| compound | space group | system | functional | remark | result |
|---|---|---|---|---|---|
| amorphous 41.8Al2O3-58.2SiO2 (mol%) | - | - | ML-r2SCAN+rVV10 | a learned potential made the glass | Young's modulus 105 GPa |
| NbS2/monolayer HfSe2 | - | - | ML-r2SCAN+rVV10 | - | Wad (unrelaxed) 0.27 J/m2 |
| Cs4Mn2GeTe4S4 | P63/m | - | ML-r²SCAN | - | electron band mass 1.82 m_e |
| Pt2Bi3Sc | #4 | - | ML-r²SCAN | - | compression modulus 92 GPa |
| monolayer HfSe2 on Al(110) | - | - | ML-r2SCAN+rVV10 with HSE06 band edges | this method failed a lab check | Ec − EF at the interface 0.20 eV |
| amorphous W86B9Ti5 | - | - | ML-r²SCAN | a learned potential made the glass | formation energy per atom (E_form) 0.30 eV/atom |
| Sr2NbN3 | #15 | vanadium-for-Nb substitution | ML-r2SCAN with HSE06 band edges | further charges may be stable | ε(0/−) − Ev 3.03 eV |
| amorphous Ni51B34P15 | - | - | ML-r²SCAN | a learned potential made the glass | formation energy per atom (E_form) -0.15 eV/atom |
| Mo2N/Si (110) interface, with B segregated at the interface | - | - | ML-r²SCAN | - | γ_int 0.90 J/m2 |
| Fe2RhAl4 | #139 | - | ML-r²SCAN | - | rigidity modulus 85 GPa |
| YbCu2Sb2 | P-3m1 | - | ML-PBEsol with spin–orbit coupling | - | electron-phonon resistivity at 300 K 24.3 micro-ohm cm |
| ScGe/Ge (110) interface | - | - | ML-r2SCAN with HSE06 band edges | this method failed a lab check | Ec − EF at the interface 0.54 eV |